Estimated by a model fitted to DFT

When a nearest-neighbor Ca_Si–As_Si pair in diamond cubic Si in Fd-3m is calculated with ML-predicted HSE06 (remark: shallow levels aren't counted), the trap level Et − Ev (+1/0) is 0.35 eV.
When Cl on O's site next to Hf on Zr's site in monoclinic ZrO2 in P21/c is calculated with ML-predicted HSE06 (remark: shallow levels aren't counted), the acceptor ionization energy (0/-1) is 5.03 eV.
We ran ML-estimated HSE06 on a nearest-neighbor Y_Al–Sn_Al pair in α-Al2O3 (remark: shallow levels aren't counted) and found that its trap level Et − Ev (-1/-2) is 8.04 eV.
When a nearest-neighbor W_Sr–Re_Sr pair in tetragonal SrTiO3 is calculated with ML-predicted HSE06 (remark: shallow levels aren't counted), the trap level Et − Ev (+7/+6) is 1.57 eV.
When C on O's site next to a vacancy of Si in alpha-quartz SiO2 in P3221 is calculated with ML-estimated HSE06 (remark: shallow levels aren't counted), the acceptor ionization energy (0/-1) is 4.58 eV.
We ran ML-predicted HSE06 on a nearest-neighbor V_O–Zr_Si pair in sinoite (Si2N2O) (remark: shallow levels aren't counted) and found that its acceptor ionization energy (0/-1) is 4.82 eV.
We ran ML-estimated HSE06 on a nearest-neighbor Cr_i–In_Ge pair in diamond-cubic Ge (remark: shallow levels aren't counted) and found that its trap level Et − Ev (+1/0) is 0.41 eV.
We ran estimated HSE06 on a nearest-neighbor W_Ge–Sr_Ge pair in rutile GeO2 (remark: shallow levels aren't counted) and found that its trap level Et − Ev (+2/+1) is 0.39 eV.
We ran ML-HSE06 on a nearest-neighbor Ti_Ga–Mn_Ga pair in hexagonal GaN (remark: shallow levels aren't counted) and found that its trap level Et − Ev (+2/+1) is 0.38 eV.
When a nearest-neighbor Li_i–Y_Hf pair in monoclinic HfO2 is calculated with ML-HSE06 (remark: shallow levels aren't counted), the acceptor ionization energy (0/-1) is 5.58 eV.
When a nearest-neighbor Li_i–Si_Hf pair in HfZrO4 in Pc (an ordered alloy) is calculated with ML-predicted HSE06 (remark: shallow levels aren't counted), the trap level Et − Ev (+1/-1) is 4.77 eV.
When a nearest-neighbor Ti_Si–Ti_Si pair in 4H-SiC is calculated with ML-estimated HSE06 (remark: shallow levels aren't counted), the acceptor ionization energy (0/-1) is 2.85 eV.
When a nearest-neighbor Cu_i–Cl_i pair in c-BN is calculated with surrogate HSE06 (remark: shallow levels aren't counted), the trap level Et − Ev (+3/+2) is 0.21 eV.
When Cu on In's site next to interstitial O in bixbyite In2O3 in Ia-3 is calculated with ML-estimated HSE06 (remark: shallow levels aren't counted), the acceptor ionization energy (0/-1) is 1.81 eV.
When a nearest-neighbor N_i–Sr_Ga pair in zincblende GaP in F-43m is calculated with surrogate HSE06 (remark: shallow levels aren't counted), the trap level Et − Ev (+1/0) is 0.03 eV.
We ran ML-estimated HSE06 on a nearest-neighbor S_F–F_Ca pair in CaF2 in Fm-3m (remark: shallow levels aren't counted) and found that its trap level Et − Ev (+4/+2) is 1.99 eV.
When a nearest-neighbor Y_Zr–C_O pair in zircon (ZrSiO4) is calculated with ML-HSE06 (remark: shallow levels aren't counted), the trap level Et − Ev (+2/+1) is 2.78 eV.
When interstitial Li next to interstitial Li in zinc-blende GaAs in F-43m is calculated with ML-estimated HSE06 (remark: shallow levels aren't counted), the trap level Et − Ev (+2/0) is 1.26 eV.
When Li on Al's site next to a vacancy of Al in rhombohedral LaAlO3 in R-3c is calculated with ML-HSE06 (remark: shallow levels aren't counted), the acceptor ionization energy (0/-1) is 1.07 eV.
When the complex formed by a copper atom occupying a boron lattice site and a chlorine interstitial defect in cubic BAs is calculated with ML-estimated HSE06 (remark: shallow levels aren't counted), the trap level Et − Ev (-1/-2) is 1.81 eV.
We ran estimated HSE06 on a nearest-neighbor Ta_Al–Se_As pair in cubic AlAs (remark: shallow levels aren't counted) and found that its trap level Et − Ev (+1/0) is 2 eV.
We ran ML-HSE06 on a nearest-neighbor Zn_Hf–La_Hf pair in hafnon (HfSiO4) (remark: shallow levels aren't counted) and found that its acceptor ionization energy (0/-1) is 0.76 eV.
We ran ML-predicted HSE06 on B on Si's site next to a vacancy of Si in β-Si3N4 in P63/m (remark: shallow levels aren't counted) and found that its trap level Et − Ev (-1/-2) is 1.78 eV.
We ran ML-HSE06 on a nearest-neighbor Be_i–V_Ge pair in zincblende SiGe in F-43m (an ordered alloy) (remark: shallow levels aren't counted) and found that its trap level Et − Ev (+1/0) is 0.01 eV.
When Ag on Mo's site next to Cl on S's site in 2H-MoS2 in P63/mmc is calculated with estimated HSE06 (remark: shallow levels aren't counted), the acceptor ionization energy (0/-1) is 0.47 eV.
We ran surrogate HSE06 on a nearest-neighbor W_In–Cd_Ga pair in InGaZnO4 in P2/m (an ordered alloy) (remark: shallow levels aren't counted) and found that its trap level Et − Ev (+1/0) is 2.94 eV.
We ran ML-estimated HSE06 on a nearest-neighbor Ti_Mg–C_Mg pair in rocksalt MgO (remark: shallow levels aren't counted) and found that its acceptor ionization energy (0/-1) is 5.22 eV.
We ran estimated HSE06 on a nearest-neighbor Co_i–Fe_W pair in tungstenite (WS2) in P63/mmc (remark: shallow levels aren't counted) and found that its trap level Et − Ev (+1/-1) is 0.4 eV.
We ran ML-estimated HSE06 on a nearest-neighbor O_Ga–Li_Ga pair in monoclinic Ga2O3 (remark: shallow levels aren't counted) and found that its trap level Et − Ev (-1/-2) is 3.32 eV.
When a nearest-neighbor V_Al–Li_Al pair in 2H-AlN is calculated with ML-predicted HSE06 (remark: shallow levels aren't counted), the trap level Et − Ev (+1/0) is 1.09 eV.
When a nearest-neighbor Be_i–Br_C pair in cubic diamond (C) is calculated with ML-predicted HSE06 (remark: shallow levels aren't counted), the trap level Et − Ev (+1/0) is 2.92 eV.
We ran ML-predicted HSE06 on a nearest-neighbor Mn_i–F_Te pair in ZnTe in F-43m (remark: shallow levels aren't counted) and found that its trap level Et − Ev (+2/+1) is 1.01 eV.